Estimates, from a fitted model

compound | ML-estimated heat of formation [eV per atom]
Lu-Ni-Pt compound LuNi1.8Pt0.2, -0.55
Br2O5, 0.03
molybdenum tungsten arsenide Mo0.94W0.06As0.98, -0.30
Mo-Pt compound Mo1.61Pt0.39, -0.08
La-Ti compound La2Ti, -0.01
platinum selenide Pt3Se4, -0.31
lithium phosphide LiP3, -0.35
Ni(AlH4)2, -0.02
Te2N, 0.46
Ta-Al compound Ta3Al2, -0.28
Zn2SiH2S5 [Imm2], -0.76
Tl2Cd3Br8, -1.03
BPt2, -0.21
K-Mn-Co compound KMn9Co2, -0.03
LiBCl4 [Pnma], -1.46
erbium hafnate (Er2Hf2O7), -3.85